Machine-learning estimates, not calculations

At the estimated r²SCAN+rVV10 level, a hexagonal technetium(10-10)/cubic Sr$_{3}$SnO(100) junction shows an ideal work of separation of 2.12 J/m^2.

At the estimated r²SCAN+rVV10 level, I4/mmm In(001) on Fm-3m ScSe(100) shows an ideal work of separation of 0.9 J/m^2.

At the estimated r²SCAN+rVV10 level, Pm-3m YMg(111) on Pm-3m YZn(100) shows an ideal work of separation of 2.4 J/m^2.

At the estimated r²SCAN+rVV10 level, Fm-3m LuS(100) on C2/c CaAl4O7(110) (remark: this method failed a lab check: work of separation) shows an ideal work of separation of 1.66 J/m^2.

According to estimated r²SCAN+rVV10, a β-Mo$_{2}$N(001)/trigonal SrMg$_{2}$As$_{2}$(10-11) junction (remark: this method failed a lab check: work of separation) has an ideal work of separation of 1.34 J/m^2.

At the estimated r²SCAN+rVV10 level, magnesium(0001)/Ca-ended calcium titanate (010) (remark: this method failed a lab check: a work of adhesion's change between two substrates) shows an ideal work of separation of 0.74 J/m^2.

At the estimated r²SCAN+rVV10 level, osmium(0001)/Ti-ended titanium aluminum carbide 312 (0001) (remark: this method has passed no lab check, and failed one on pairs that react) shows an ideal work of separation of 5.66 J/m^2.

At the estimated r²SCAN+rVV10 level, P6/mmm TaB2(0001) on R-3m RbHoO2(10-11) (remark: this method failed a lab check: work of separation) shows an ideal work of separation of 0.86 J/m^2.